Learned estimates of DFT results (not calculations):

With ML-r2SCAN, we obtain for LiAgGa2S4 [Pc] an energy of formation including the spin-orbit interaction of -0.92 eV atom⁻¹.

With ML-r²SCAN+rVV10, we obtain for Mg(0001) on CaZrO3(001) (orthorhombic perovskite structure) (remark: this method failed a lab check) a work of adhesion (capped at twice the metal surface energy) of 0.99 J/m².

With ML-r2SCAN, we obtain for Ti7Al6GeAu [F-43m] a dielectric loss factor ε″ at 633 nm wavelength of 21.1.

With ML-r²SCAN+rVV10 shifted to the HSE06 gap, we obtain for Al6H3N5 [P2_1/c, no. 14] an Abbe's number of 36.4.